ML estimates for possibly hypothetical materials (not calculations):

Calculations on the (10-11) surface of SrCd2Sb2 in P-3m1 (from the bulk band edges) with ML-r2SCAN+rVV10 yield an ionisation energy of 3.92 eV. With ML-r2SCAN meta-GGA, we obtain for the (110) face of Zn4B6O12Se in I-43m (from the bulk band edges) an ionisation energy of 7.83 eV. With ML-HSE06 hybrid DFT, we obtain for the (101) face of SrRa3C2Cl4O6 in P-1 (from the bulk band edges) an ionisation energy of 6.98 eV. Calculations on the (110) face of aluminum monophosphide in F-43m (from the bulk band edges) with ML-r2SCAN meta-GGA yield an ionisation energy of 5.92 eV. Calculations on the (100) face of Sr2NaIO6 in P21/c (from the bulk band edges) with ML-r2SCAN meta-GGA yield an ionisation energy of 5.88 eV. Calculations on the (100) face of tin(II) sulfate in Pnma (from the bulk band edges) with ML-HSE06 hybrid DFT yield an ionisation energy of 8.73 eV. With ML-r2SCAN meta-GGA, we obtain for the (110) face of NpBiPbO6 in P42nm (from the bulk band edges) an ionisation energy of 5.75 eV. Calculations on the (001) face of Cu2BaO2 in I41/amd (from the bulk band edges) with ML-HSE06 hybrid DFT yield an ionisation energy of 3.99 eV. Calculations on the (001) face of VInNiF6 in C2 (from the bulk band edges) with ML-HSE06 hybrid DFT yield an ionisation energy of 6.25 eV. With ML-HSE06 hybrid DFT, we obtain for the (111) surface of NaGeTaO5 in C2/c (from the bulk band edges) an ionisation energy of 8.31 eV. Calculations on the (001) face of iron thiosilicate in P-42m (from the bulk band edges) with ML-HSE06 hybrid DFT yield an ionisation energy of 6.51 eV. With ML-r2SCAN meta-GGA, we obtain for the (001) surface of Rb3Th(PO4)(P2O7) in P-1 (from the bulk band edges) an ionisation energy of 6.36 eV. Calculations on the (110) face of potassium digermanate in P21/c (from the bulk band edges) with ML-HSE06 hybrid DFT yield an ionisation energy of 6.69 eV. With ML-HSE06 hybrid DFT, we obtain for the (001) face of GaCsSe2 in I-4m2 (from the bulk band edges) an ionisation energy of 2.89 eV. With ML-HSE06 hybrid DFT, we obtain for the (100) face of Ga2BaAs2 in P2/m (from the bulk band edges) an ionisation energy of 3.11 eV. With ML-HSE06 hybrid DFT, we obtain for the (1-21) surface of Rb4MgSi2O7 in P-1 (from the bulk band edges) an ionisation energy of 5.10 eV. With ML-r2SCAN meta-GGA, we obtain for the (110) face of IrMnTiSi in F-43m (from the bulk band edges) an ionisation energy of 4.18 eV. Calculations on the (001) face of BaB2H8 in Fddd (from the bulk band edges) with ML-r2SCAN meta-GGA yield an ionisation energy of 7.55 eV. Calculations on the (10-17) surface of Ra2YWO6 in R-3m (from the bulk band edges) with ML-r2SCAN+U yield an ionisation energy of 2.63 eV. With ML-r2SCAN meta-GGA, we obtain for the (100) face of WZrNiN4 in C2 (from the bulk band edges) an ionisation energy of 5.32 eV. With ML-r2SCAN meta-GGA, we obtain for the (110) face of Am2InSbO7 in Imma (from the bulk band edges) an ionisation energy of 4.75 eV. With ML-HSE06 hybrid DFT, we obtain for the (100) face of C10H8CdIN3O2 in P-1 (from the bulk band edges) an ionisation energy of 6.06 eV. Calculations on the (0001) surface of RbNaHo2O4 in P-6m2 (from the bulk band edges) with ML-HSE06 hybrid DFT (remark: 4f levels left out) yield an ionisation energy of 2.32 eV. With ML-r2SCAN+rVV10, we obtain for the (170) face of hafnium trisulphide in Cmcm (from the bulk band edges) an ionisation energy of 5.97 eV.